compound, space group, case, theory, remark, result
Au₂In₂Te₃S, C2, -, ML-r2SCAN+rVV10, -, hole mass 0.6 m_e
LaPt₂(110)/YBO₃(100), -, -, ML-r2SCAN+rVV10 with HSE06 band edges, this method failed a lab check, electron barrier 3.0 eV
SiSeS, P2₁/c, P_Si, ML-r2SCAN+rVV10 with HSE06 band edges, further charges may be stable, transition level above valence band (+1/0) 1.9 eV
Al₁₀H₁₀Cd₂N₄O₁₀, P2₁/c, -, ML-r2SCAN+rVV10, -, electron effective mass 0.6 m_e